Estimates for ideal, clean interfaces

Zr₃AlN (001) on Ag₂BaGeS₄ (110) by ML-estimated r2SCAN+rVV10 (remark: this method failed a lab check: work of separation) → work of separation 2.21 J/m²